At the ML-r²SCAN level, Er2MgSn2 in P4/mbm shows a bulk resistivity × electron mean free path of 33 ×10⁻¹⁶ Ω m².